TiAg₂Ga₃ (#65)
functional: ML-r2SCAN
smallest eigenvalue of the unscreened plasma frequency tensor: 3.8 eV

LaSc5Zn6Ir9Ru3 (P4/mmm)
functional: ML-r2SCAN
smallest eigenvalue of the unscreened plasma frequency tensor: 3.1 eV

Mg₃AgZn₂ (#65)
functional: ML-r2SCAN
smallest eigenvalue of the unscreened plasma frequency tensor: 7.6 eV

HfNb3Cr2Mo6 (Immm)
functional: ML-r2SCAN
smallest eigenvalue of the unscreened plasma frequency tensor: 4.9 eV

BaLa₅Ga₃ (#100)
functional: ML-r2SCAN
smallest eigenvalue of the unscreened plasma frequency tensor: 1.4 eV

La2PtAgAs2O2 (P-4m2)
functional: ML-r2SCAN
smallest eigenvalue of the unscreened plasma frequency tensor: 0.7 eV

Sc₅Cu₂In (#140)
functional: ML-r2SCAN
smallest eigenvalue of the unscreened plasma frequency tensor: 1.9 eV

Sc₄CoRhNi₂ (#166)
functional: ML-r2SCAN
smallest eigenvalue of the unscreened plasma frequency tensor: 3.9 eV

Sr₄Ge₃As₃PdAu (#67)
functional: ML-r2SCAN
smallest eigenvalue of the unscreened plasma frequency tensor: 1.0 eV

ordered Ca₃FeSb₁.₅P₀.₅Pd₃ (#99)
functional: ML-r2SCAN
smallest eigenvalue of the unscreened plasma frequency tensor: 1.0 eV

AlNa₃C₂ (#194)
functional: ML-r2SCAN
smallest eigenvalue of the unscreened plasma frequency tensor: 1.0 eV

Si₂Ni₅Ge (#123)
functional: ML-r2SCAN
smallest eigenvalue of the unscreened plasma frequency tensor: 4.3 eV

ZrRhCuAu (Pmmm)
functional: ML-r2SCAN
smallest eigenvalue of the unscreened plasma frequency tensor: 3.9 eV

ThMn₃NiAu₄ (#156)
functional: ML-r2SCAN
smallest eigenvalue of the unscreened plasma frequency tensor: 2.6 eV

LaScAu₄Al₂ (#166)
functional: ML-r2SCAN
smallest eigenvalue of the unscreened plasma frequency tensor: 3.6 eV

Te₅Bi₃ (#193)
functional: ML-r2SCAN
smallest eigenvalue of the unscreened plasma frequency tensor: 1.8 eV

GdPdSr (#189)
functional: ML-r2SCAN
smallest eigenvalue of the unscreened plasma frequency tensor: 2.0 eV

CuSn₈ (#71)
functional: ML-r2SCAN
smallest eigenvalue of the unscreened plasma frequency tensor: 7.8 eV

Au₃Zn₂Ga₂ (#12)
functional: ML-r2SCAN
smallest eigenvalue of the unscreened plasma frequency tensor: 6.4 eV

Zr₂S₂Se (#164)
functional: ML-r2SCAN+rVV10
smallest eigenvalue of the unscreened plasma frequency tensor: 1.6 eV

Ba₂MgPt₃ (#166)
functional: ML-r2SCAN
smallest eigenvalue of the unscreened plasma frequency tensor: 3.5 eV

Mg₃CrSn₄Se₄S₅ (#156)
functional: ML-r2SCAN+rVV10
smallest eigenvalue of the unscreened plasma frequency tensor: 0.5 eV

Cu₆Zn₂Si (#12)
functional: ML-r2SCAN
smallest eigenvalue of the unscreened plasma frequency tensor: 7.1 eV

SmSnIn (#189)
functional: ML-r2SCAN
smallest eigenvalue of the unscreened plasma frequency tensor: 2.0 eV